Machine-learning estimates, not calculations

According to ML-estimated r2SCAN+rVV10, I-42d CdSnP2(110) on I-42d ZnGeAs2(110) has an interfacial work of separation of 1.6 J/m^2. According to ML-estimated r2SCAN+rVV10, a film of BaPd (111) [Cmcm] on TaB2 (0001) [P6/mmm] has an interfacial work of separation of 2.4 J/m^2. At the ML-estimated r2SCAN+rVV10 level, P42/n Zr3Si(110) on Fd-3m HfW2(110) shows an interfacial work of separation of 5.1 J/m^2. According to ML-estimated r2SCAN+rVV10, a film of TiO (20-1) [C2/m] on YGe (010) [Cmcm] has an interfacial work of separation of 2.4 J/m^2. According to ML-estimated r2SCAN+rVV10, R3m NiS(02-21) on Fm-3m HoS(100) has an interfacial work of separation of 1.7 J/m^2. According to ML-estimated r2SCAN+rVV10, a film of PrH2 (110) [Fm-3m] on As (0001) [R-3m] has an interfacial work of separation of 1 J/m^2. According to ML-estimated r2SCAN+rVV10, the PdSi (011) (MnP structure)–Ti (0001) interface (remark: this method has passed no lab check, and failed one on pairs that react) has an interfacial work of separation of 4 J/m^2. According to ML-estimated r2SCAN+rVV10, C2/m HgCdO2(11-1) on P63/mmc LiNbO2(0001) has an interfacial work of separation of 1.1 J/m^2.